Machine-learning estimates, not calculations

Task: estimate the ML-estimated r²SCAN+rVV10 result for P-4m2 InGaAs₂ (001) [zincblende (100)] with a Fm-3m LiF (100) overlayer.
Answer: ideal work of separation (W_sep) 0.34 J/m2

Q: What does ML-estimated r²SCAN+rVV10 give for Pm-3m LiTl (100) with a C2/m TiO (20-1) overlayer?
A: The ideal work of separation (W_sep) is 1.27 J/m2.

Task: estimate the ML-estimated r²SCAN+rVV10 result for Fddd Sc₂Te₃ (001) with a C2/c Cu₆Sn₅ (100) overlayer (remark: this method failed a lab check: work of separation).
Answer: ideal work of separation (W_sep) 0.87 J/m2

Task: estimate the ML-estimated r²SCAN+rVV10 result for F-43m BeS (110) with a P-6m2 MoC (10-11) overlayer (remark: this method failed a lab check: work of separation).
Answer: ideal work of separation (W_sep) 1.31 J/m2

Task: estimate the ML-estimated r²SCAN+rVV10 result for R-3m RbHoS₂ (10-14) with a Pnnm CaCl₂ (010) overlayer.
Answer: ideal work of separation (W_sep) 0.52 J/m2

Q: What does ML-estimated r²SCAN+rVV10 give for P-4m2 InGaAs₂ (001) [zincblende (100)] with an Im-3 IrAs₃ (100) overlayer?
A: The ideal work of separation (W_sep) is 1.18 J/m2.

Q: What does ML-estimated r²SCAN+rVV10 give for Pm-3m K₃OI (100) with an Ibam SiSe₂ (110) overlayer?
A: The ideal work of separation (W_sep) is 0.41 J/m2.

Q: What does ML-estimated r²SCAN+rVV10 give for Fm-3m Rh (111) with an I4/mcm Hf₂Si (211) overlayer?
A: The ideal work of separation (W_sep) is 5.22 J/m2.

Q: What does ML-estimated r²SCAN+rVV10 give for P4/mmm Ca₃BN₃ (110) with a Pnma BaCu₂S₂ (100) overlayer?
A: The ideal work of separation (W_sep) is 1.49 J/m2.

Q: What does ML-estimated r²SCAN+rVV10 give for C2/m MgV2O6(001) on P42/mnm GeO2(101)?
A: The ideal work of separation (W_sep) is 1.52 J/m2.

Task: estimate the ML-estimated r²SCAN+rVV10 result for Cmc2₁ K₂S₃ (110) with a F-43m BeSe (111)A overlayer.
Answer: ideal work of separation (W_sep) 0.55 J/m2

Task: estimate the ML-estimated r²SCAN+rVV10 result for Pm-3n Nb3Ge(100) on Fm-3m SrO(100) (remark: this method failed a lab check: work of separation).
Answer: ideal work of separation (W_sep) 1.64 J/m2

Task: estimate the ML-estimated r²SCAN+rVV10 result for the Co (0001)/YAlO₃ (100) (orthorhombic perovskite type) interface (remark: this method failed a lab check: a work of adhesion's change between two substrates).
Answer: separation work 1.38 J/m2

Task: estimate the ML-estimated r²SCAN+rVV10 result for Cmc2₁ WP₂ (010) with a P-6m2 TaN (10-11) overlayer.
Answer: ideal work of separation (W_sep) 2.94 J/m2

Task: estimate the ML-estimated r²SCAN+rVV10 result for P2₁/c Co₂Al₉ (001) with a P6/mmm VB₂ (10-12) overlayer.
Answer: ideal work of separation (W_sep) 4.5 J/m2

Task: estimate the ML-estimated r²SCAN+rVV10 result for Im-3m Na(110) on P6/mmm SrPd5(10-10).
Answer: ideal work of separation (W_sep) 2.15 J/m2